These calculated values have been blurred a little, so none is exact.

The approximate r2SCAN meta-GGA functional places the ΔE_seg (deepest site) for gold containing dissolved hydrogen at 500 kelvin at about -0.3 eV.
For nickel containing dissolved bismuth at 550 kelvin, approximate r2SCAN meta-GGA gives the ΔE_seg (deepest site) as -1.3 eV.
The ΔE_seg (deepest site) obtained with approximate r2SCAN meta-GGA for platinum containing dissolved nitrogen at 800 kelvin is -1.1 eV.
Using approximate r2SCAN meta-GGA, we find that the ΔE_seg (deepest site) for Ti in W at 800 K is -0.4 eV.
The approximate r2SCAN meta-GGA result for the ΔE_seg (deepest site) of copper containing dissolved zinc at 650 kelvin is -0.08 eV.
For Au in W at 450 K, we find the approximate r2SCAN meta-GGA ΔE_seg (deepest site) to be -2.15 eV.
Here the ΔE_seg (deepest site) for Si in Al at 650 K is given by approximate r2SCAN meta-GGA as about -0.30 eV.
The approximate r2SCAN meta-GGA ΔE_seg (deepest site) for silver containing dissolved tellurium at 800 kelvin is -0.7 eV.
